Calculated results with some random noise added

{"compound": "β-Si3N4", "space_group": "P63/m, no. 176", "system": "complex of an O interstitial defect and a substitutional C impurity at the Si site", "method": "approximate HSE06", "remark": "C_Si–O_i(0) can rearrange into a lower defect; C_Si–O_i can rearrange into a lower defect", "transition level above valence band (0/-2) [eV]": 2.77}
{"compound": "GaAs", "system": "complex of a substitutional Se impurity at the As site and a substitutional In impurity at the Ga site", "method": "approximate HSE06", "binding energy (positive if they attract) (Fermi level at mid-gap) [eV]": -0.14}
{"compound": "tetragonal HfSiO4", "space_group": "I41/amd, no. 141", "system": "complex of a Si vacancy and a substitutional F impurity at the O site", "method": "approximate HSE06", "remark": "the host may rearrange around F_O–v_Si(0); F_O–v_Si can rearrange into a lower defect; v_Si can rearrange into a lower defect", "binding energy (positive if they attract) (F_O(+1) + v_Si(-1) → F_O–v_Si(0)) [eV]": 2.89}
{"compound": "monoclinic HfO2", "space_group": "P21/c", "system": "Ba on Hf's site next to interstitial Cu", "method": "approximate HSE06", "remark": "Ba_Hf–Cu_i(+3) may not be converged; the host may rearrange around Ba_Hf–Cu_i(+3)", "transition level above valence band (+3/+2) [eV]": 0.15}